ML estimates for possibly hypothetical materials.

With ML-DFT-r2SCAN, we obtain for crystalline Zr3HfC4 on an Al2O3 substrate (remark: a learned potential made the glass) a W_sep (unrelaxed) of 1.55 J m⁻².
Calculations on Br3 Ca1 Rb1 (Pnma) with ML-r2SCAN+rVV10 (remark: without LO-TO splitting) yield a top zone-centre optical mode of 224 cm^-1.
Calculations on amorphous Ge52Sb6Se31Hf11 with ML-r2SCAN+rVV10 (remark: a learned potential made the glass) yield a formation energy of -0.24 eV/atom.
Calculations on the diamond (110)/ZrVSi interface with ML-r2SCAN with HSE06 band edges (remark: this method failed a lab check) yield an electron injection barrier of 4.30 eV.
With ML-DFT-r2SCAN, we obtain for a dilute Ba solute in Au (Fm-3m) an E_sol relative to the pure solute element of -0.27 eV.
Calculations on O12 Pb1 Sn4 Sr3 (Cm) with ML-r2SCAN+U yield a bulk modulus of 157 GPa.
With ML-r2SCAN+rVV10, we obtain for Nb4AgSn4Se17 (R3m) a ΔE_f of -0.62 eV/atom.
With ML-DFT-r2SCAN, we obtain for Gd1 O3 Y1 (Pnma) (at 300 K) a monoisotopic lattice thermal conductivity of 1.78 W/mK.
With ML-DFT-r2SCAN, we obtain for Cu1 Mg2 Ni1 (C2/c) a bulk modulus of 84 GPa.
Calculations on Ti3SiSe8 (P2) with ML-DFT-HSE06 yield a ΔE_f of -1.06 eV/atom.
Calculations on Cd1 La2 Si4 Zn3 (P-4m2) with ML-DFT-r2SCAN yield a bulk modulus of 84 GPa.
Calculations on V on Po's site in Po2MoO7 (Pmn21) with ML-DD-RSH-CAM (remark: further charges may be stable) yield a charge-state transition level (0/−) referenced to the VBM of 2.61 eV.
With ML-r2SCAN+rVV10, we obtain for glassy carbon-hydrogen (35 at.% C and 65 at.% H, 1.805 g/cm3) (remark: a learned potential made the glass) a formation energy of -0.16 eV/atom.
Calculations on Cu1 Pd5 Zn3 (Imm2) with ML-DFT-r2SCAN yield an intraband plasma frequency of 5.60 eV.
With ML-DFT-r2SCAN, we obtain for amorphous Fe89N5Mo6 (remark: a learned potential made the glass; the modulus is about 15% above a fully relaxed glass's) a modulus of elasticity in tension of 147 GPa.
With ML-r2SCAN+U, we obtain for Ag1 Cr1 Cu1 Fe1 O4 (P2/m) a shear modulus of elasticity of 49 GPa.
With ML-DFT-HSE06, we obtain for BaYAgTe3 (Cmcm) a high-frequency dielectric constant of 7.57.
Calculations on Be3Ta on amorphous HfO2 with ML-DFT-r2SCAN (remark: a learned potential made the glass; this method failed a lab check) yield an effective metal work function of 3.63 eV.
With ML-DFT-r2SCAN, we obtain for Co1 Pt9 Y2 (P4/mmm) a predicted E_g of 0.00 eV.
Calculations on Na2 Pd1 Se11 Si6 (Pbam) with ML-DFT-HSE06 yield a predicted E_g of 2.29 eV.
With ML-r2SCAN+rVV10, we obtain for Al1 Ba1 La2 N1 O4 (I4/mcm) a valence-band hole effective mass of 1.24 m_0.
Calculations on the (102) surface of AgCdGaS3 (P21) (from the bulk band edges) with ML-DFT-HSE06 yield an ionization potential of 6.54 eV.
With ML-r2SCAN+rVV10, we obtain for molybdite-type MoO3 (100) with a Sc (0001) overlayer (remark: this method failed a lab check) a W_sep of 5.04 J m⁻².
With an ML model of a dielectric-dependent hybrid with spin–orbit coupling, we obtain for the interface of KTaO3 with Ba0.5Ca0.5TiO3 (substrate: SrHfO3(001)) (remark: this method failed a lab check) a ΔE_c (Ba0.5Ca0.5TiO3 relative to KTaO3) of -0.18 eV.